Values estimated by a neural network for materials that may not exist:

With ML-r²SCAN, we obtain for Cu3F8 in P21/c a 44 component of the elastic stiffness tensor in Voigt notation of 20.6 GPa.
With ML-r2SCAN+U, we obtain for cubic RbUO3 in Pm-3m, no. 221 a vibrational contribution to the free energy at 50 K of 44.9 meV atom⁻¹.
With ML-r²SCAN, we obtain for hexagonal NdGa2Ir3 in P6/mmm, no. 191 a Fermi-level DOS including spin-orbit effects of 0.517 per eV per atom.
With ML-HSE06, we obtain for MgGaCrO4 in P4122 a real part of the refractive index of 1.93.
With ML-r²SCAN, we obtain for tetragonal V2Co5IrGa2 in P4/mbm, no. 127 a spontaneous magnetization of 0.572 T.
Calculations on orthorhombic Y3Ni2Ir3In in Amm2, no. 38 with ML-r²SCAN yield a Re(ε) at 633 nm of -4.5.
With ML-r2SCAN+rVV10, we obtain for hexagonal Sn2As in P63/mmc, no. 194 a modulus of hydrostatic compression of 57 GPa.
With ML-r2SCAN+U, we obtain for trigonal ZnMnSeO6 in P-31c, no. 163 a speed of sound (transverse waves) of 3.65 km/s.